At the ML-r2SCAN level, Zr4FeNi3 (P4/mmm) shows a plasma frequency of 4.42 eV.
According to an ML model of the study of a defect (r2SCAN, against HSE06's band edges), interstitial C in In2WO6 (P212121) (remark: further charges may be stable) has a defect's formation energy in mid-gap, under the growth that favours it of -0.33 eV.
According to ML-r2SCAN, LaCoHf$_4$(100) surface (Pmma, orthorhombic) has a work function of 3.06 eV.
At the ML-r2SCAN+rVV10 level, KNa2Mg2H7 (I4/mmm) shows a shear modulus of 26.2 GPa.
According to ML-r2SCAN+rVV10, the (100) surface of YSb (Fm-3m) has a surface energy of 0.75 J/m2.
According to ML-r2SCAN, RbBa$_2$(BO$_3$)Cl$_2$ (R32, rhombohedral) (at 300 kelvin) has an isotopically pure lattice thermal conductivity of 0.95 W/(m K).
According to an ML model of a learned potential, (SiO$_2$)$_{0.54}$(TiO$_2$)$_{0.46}$ glass has a density of 2.86 g/cm³.
According to ML-HSE06 on a learned potential's paths, O migration by the vacancy mechanism in ScGaO3 (Pnma) (charge: -2, path: the easiest) has a migration barrier of 0.61 eV.
According to ML-r2SCAN, the (10-10) surface of ScPdIn (P-62m) has a surface energy of 1.40 J/m2.
According to ML-r2SCAN, Ta$_2$CrC(10$\bar{1}$0) surface (P6$_3$/mmc, hexagonal) has an adsorption energy of H2O by r2SCAN of -1.02 eV.
At the ML-r2SCAN+rVV10 level, N$_{86}$H$_{14}$ glass (2.713 g/cm3) (remark: a learned potential made the glass) shows a formation energy of 0.12 eV/atom.
At the ML-r2SCAN level, Tm$_4$B$_6$O$_{15}$ (C2/c, monoclinic) shows a mean lattice thermal conductivity with one isotope of each element at 300 K by the Boltzmann equation in r2SCAN of 5.0 W/(m K).